Calculated results with some random noise added

## 4H-SiC, complex of an O atom occupying a C site and interstitial N
approximate HSE06 results
remark: O_C–N_i(0) can rearrange into a lower defect; O_C–N_i can rearrange into a lower defect; N_i can rearrange into a lower defect
binding energy of the pair in charge state 0: 2.96 eV

## monoclinic HfO2, N on O's site next to N on O's site
approximate HSE06 results
reaction energy gain for N_O(-1) + N_O(+2) → N_O–N_O(+1): 2.81 eV

## θ-Al2O3, complex of a vacant O site and substitutional Ga on the Al site at nearest-neighbour separation
approximate HSE06 results
remark: Ga_Al–v_O(+2) has rearranged away from the named sites
binding energy of the +2 complex: 0.32 eV

## diamond cubic Si (space group Fd-3m), B_Si-V_Si pair
approximate HSE06 results
remark: the host may rearrange around v_Si(-2)
binding energy at E_F = the conduction band's bottom: -0.46 eV

## wurtzite AlN (space group P63mc), substitutional Ge on the Al sublattice paired with Ge in place of one Al atom
approximate HSE06 results
remark: the host may rearrange around Ge_Al–Ge_Al(-2)
binding energy (positive if they attract) (Fermi level at the conduction band's bottom): 0.22 eV